Neither calculated nor measured, every value below is a machine-learned model's estimate of what the named method would find. Some random noise has been added.

For As on N's site next to Cl on N's site in h-BN (P63/mmc), the ML-HSE06 binding energy of the complex (positive = bound) for neutral pair from neutral constituents is about 1.3 eV.
We consider the (Oᵢ–Cl(O)) defect complex in cassiterite (tin dioxide), for which the ML-HSE06 binding energy (positive if they attract) (between neutral defects) is 0.9 eV.
Going by ML-HSE06, the E_b (neutral defects, > 0 is attractive) for a complex of the Mo interstitial and the vanadium interstitial in tetragonal SrTiO3 (I4/mcm, tetragonal) should be about 2.4 eV.
For reference, the ML-HSE06 binding energy (positive if they attract) (between neutral defects) for the Co–O complex (Co(Mg)–O(i)) in magnesium oxide MgO is 3.7 eV.
For a La-for-Zr substitution complexed with Sc in an interstitial position in zircon-type O4SiZr, we find the ML-HSE06 E_bind (positive if bound) for neutral defects to be 5.89 eV.
